Formula & Symmetry & Method & Second-order elastic constant C13 [GPa] \\
\hline
Bi2S7 & P-1 & ML-r²SCAN+rVV10 & 15 \\
LaMn₂GaP & I4mm & ML-r²SCAN & 49 \\